Estimates for ideal, clean interfaces

According to estimated r2SCAN+rVV10, PdCu₃ (100) deposited on monoclinic HfZrO₄ (001) [ferroelectric hafnia (100)] (remark: this method failed a lab check: work of separation) has a work of separation (WoS) of 1.41 J m-2. According to estimated r2SCAN+rVV10, NbSb₂ (101̄) deposited on Mo₃Si (100) has a work of separation (WoS) of 2.6 J m-2. At the estimated r2SCAN+rVV10 level, Pd₃Sn (111) deposited on Ti₂O₃ (0001) shows a work of separation (WoS) of 2.2 J m-2. At the estimated r2SCAN+rVV10 level, Fm-3m HoTe(100) on P6/mmm NdGa2(0001) shows a work of separation (WoS) of 1.58 J m-2. At the estimated r2SCAN+rVV10 level, LuPd (111) deposited on Ni₂B (110) shows a work of separation (WoS) of 3.76 J m-2. According to estimated r2SCAN+rVV10, Fm-3m VN(100) on Cmc21 MoP2(010) has a work of separation (WoS) of 1.27 J m-2. At the estimated r2SCAN+rVV10 level, YMg (110) deposited on TiO₂ (101) [I4₁/amd] (remark: this method failed a lab check: work of separation) shows a work of separation (WoS) of 2.28 J m-2. According to estimated r2SCAN+rVV10, TlSbTe₂ (0001) deposited on Zn₂V₂O₇ (110) has a work of separation (WoS) of 0.3 J m-2. According to estimated r2SCAN+rVV10, P63/mmc Os(10-10) on R-3c InBO3(10-11) (remark: this method failed a lab check: work of separation) has a work of separation (WoS) of 1.53 J m-2. According to estimated r2SCAN+rVV10, VTc (110) deposited on ScB₁₂ (110) has a work of separation (WoS) of 5.43 J m-2. At the estimated r2SCAN+rVV10 level, Pm-3m Pd3Sn(111) on Pnnm Pd2B(101) shows a work of separation (WoS) of 3.1 J m-2. At the estimated r2SCAN+rVV10 level, Im-3m Na(111) on Fm-3m LaS(100) shows a work of separation (WoS) of 0.45 J m-2.